Wherever a method is named below, the value is a machine-learned estimate of what it would give, not a calculation or measurement. Some random noise has been added.

The ML-HSE06 prediction for the binding energy (neutral pair relative to its separate neutral parts, positive if bound) of Fe at a site normally held by Ge adjacent to F substituting for Si in SiGe is about 1.78 eV.
What does ML-HSE06 give for the pairing energy (isolated neutral defects minus neutral pair, positive if bound) of substitutional Sb on the Ge site next to Pt occupying one Ge site in SiGe? about 1.0 eV.
If ML-HSE06 is used for a defect pair in SiGe (F-43m) with Ga occupying one Ge site next to the W-on-Ge substitution, the resulting pair binding energy (energy of the isolated neutral defects minus that of the neutral pair) is 0.3 eV.
The table lists the ML-HSE06 binding energy of the added interstitial for interstitial Cl added to a complex of one vacancy and four Ga on adjoining lattice sites in Ge (Fd-3m) (remark: all defects neutral) as about 5.08 eV.
This section concerns the H interstitial held at the Se4V complex in germanium (remark: all defects neutral), whose interstitial-to-cluster binding energy in ML-HSE06 is about 0.81 eV.
Based on ML-HSE06, the neutral-pair binding energy for the first-neighbour pair formed by the Fe-on-Si substitution and substitutional Ag on the Si site in SiGe (F-43m) is estimated at 0.50 eV.
The ML-HSE06 value of the defect binding energy (pair and separate parts all uncharged, positive means bound) for the nearest-neighbour configuration of an empty Ge lattice site and an extra Zn atom between lattice sites in SiGe is 3.95 eV.
Within the ML-HSE06 approximation, the binding energy (drop in energy from two distant neutral defects to one neutral pair) for an extra Zr atom between lattice sites directly beside the Br_Si substitutional defect in SiGe (F-43m) takes the value about 2.3 eV.
ML-HSE06 puts the binding energy (cost of moving the two defects far apart, all species neutral) for an interstitial Pt atom paired with Y on the Ge sublattice at nearest-neighbour distance in germanium at 2.48 eV.
The predicted pair binding energy (energy of the isolated neutral defects minus that of the neutral pair) for one Ru atom in an interstitial position immediately neighbouring a single Cd atom replacing Ge in SiGe, ordered as zinc blende (the real alloy is random), using ML-HSE06, is 1.7 eV.
Density functional theory with ML-HSE06 puts the interstitial trapping energy for the Mo interstitial bound to the dopant-decorated vacancy Ga4V in Ge (remark: all defects neutral) at 2.4 eV.
When Cd at a site normally held by Ge immediately neighbouring the Au_i defect in SiGe (F-43m) is treated with ML-HSE06, the association energy (energy released on pairing, with all species neutral) is 1.68 eV.
The ML-HSE06 complex binding energy (sum of the two neutral formation energies minus that of the neutral pair) for a pair of adjacent defects in Ge comprising a single Ni interstitial and F on a host lattice site is 1.9 eV.
For the F_i defect and Ti substituting for Ge side by side in germanium, the binding energy (separated minus paired, all defects neutral) at the ML-HSE06 level of theory is 2.23 eV.
Method: ML-HSE06; property: pair binding energy (neutral charge states, negative if unbound); structure: an extra Al atom between lattice sites paired with Zr on the Si sublattice at nearest-neighbour distance in SiGe (F-43m); value: 3.0 eV.
